Machine-learning estimates, not calculations

## Sr₂SnS₄(100)/AlAs(110) interface
ML-r2SCAN+rVV10 results
interfacial work of separation: 0.8 J/m2

## TaMoN(001)/Ni(111) interface
ML-r2SCAN+rVV10 results
interfacial work of separation: 2.6 J/m2

## TiC(100)/Ni₃P(110) interface
ML-r2SCAN+rVV10 results
interfacial work of separation: 3 J/m2

## Pm-3m YB6(111) on P63/mmc Ta4AlC3(0001)
ML-r2SCAN+rVV10 results
interfacial work of separation: 3.5 J/m2

## Ti₃SiC₂(10-12)/PbSe(100) interface
ML-r2SCAN+rVV10 results
remark: this method failed a lab check: work of separation
interfacial work of separation: 1.2 J/m2

## CuAl(001)/Mg₂Sn(110) interface
ML-r2SCAN+rVV10 results
remark: this method failed a lab check: work of separation
interfacial work of separation: 1.8 J/m2

## Ti(0001) on C(0001) (graphite structure)
ML-r2SCAN+rVV10 results
remark: this method failed its lab check
interfacial work of separation: 1.8 J/m2

## RbNdS₂(0001)/tetragonal HfO₂(101) interface
ML-r2SCAN+rVV10 results
interfacial work of separation: 0.3 J/m2

## MgBr₂(0001)/KLaS₂(0001) interface
ML-r2SCAN+rVV10 results
interfacial work of separation: 0.2 J/m2

## Y₂C(0001)/Sr₂Ge(010) interface
ML-r2SCAN+rVV10 results
remark: this method failed a lab check: work of separation
interfacial work of separation: 1.4 J/m2

## PrMg₂(110)/PtIn₂(110) interface
ML-r2SCAN+rVV10 results
interfacial work of separation: 2.5 J/m2

## Ce(001) on WSi2(101) (molybdenum disilicide structure)
ML-r2SCAN+rVV10 results
remark: this method has passed no lab check, and failed one on pairs that react
interfacial work of separation: 3.3 J/m2